Estimated by a model fitted to DFT

zinc-blende GaAs (space group F-43m), nearest-neighbour pair of the As vacancy and Se occupying one As site by ML-predicted HSE06 (remark: shallow levels aren't counted) → E_C − ε(+2/0) 0.87 eV